Estimates, from a fitted model

# ML-estimated bulk modulus [gigapascals]
Mg₀.₂Co₀.₈O (magnesium cobalt oxide) = 172
Y0.77Lu0.23MnO3 = 169
LaH₁₂C₁₅O₁₄ = 16.4
Mg7InN2 = 67
CoBi intermetallic = 107
PtAsSe = 126
CeCu2B2 = 128
ErTeCl = 30.9
HoB₃.₆O₀.₄ = 189
Cu(BrO3)2 = 23.2
NaCoAs (sodium cobalt arsenide) = 46.8
Ta₂.₂₄Sb₁.₇₆ (tantalum antimonide) = 104
Co₀.₂₁Mn₀.₇₉Fe₂O₄ (cobalt manganese iron oxide) = 164
Bi2TeCl (C2/m) = 39.3
Ti₂AlP (titanium aluminum phosphide) = 130
Ca₂Co₉O₁₄ (calcium cobalt oxide) = 191